# Machine-learning estimates for known or invented materials (not simulated directly)

Q: What does ML-r2SCAN+rVV10 give for the tantalum carbide (100)–1L platinum disulfide interface?
A: The unrelaxed work of separation is 1.27 J/m².

Task: estimate the ML-r2SCAN+rVV10 result for the nickel ditelluride–1L molybdenum diselenide interface.
Answer: unrelaxed work of separation 0.30 J/m²

Q: What does ML-r2SCAN+rVV10 give for monolayer PdS2 on Cu(111)?
A: The unrelaxed work of separation is 1.29 J/m².

Q: What does ML-r2SCAN+rVV10 give for the gold(110)–1L arsenene interface?
A: The unrelaxed work of separation is 1.00 J/m².